Surrogate-model predictions

surrogate r²SCAN+rVV10 gives the hexagonal MoS$_{2}$(0001)/ε-GaSe(0001) interface a W$_{sep}$ of 0.3 J/m2.
surrogate r²SCAN+rVV10 predicts that the cubic Nb$_{3}$Sn(111)/cubic Laves phase ScNi$_{2}$(111) interface has a W$_{sep}$ of 3.7 J/m2.
surrogate r²SCAN+rVV10 gives P63/mmc Mg(10-10) on I4/mmm TiH2(101) a W$_{sep}$ of 1.7 J/m2.
surrogate r²SCAN+rVV10 predicts that P-3m1 Nd2O2S(0001) on Cmcm TlI(010) has a W$_{sep}$ of 0.4 J/m2.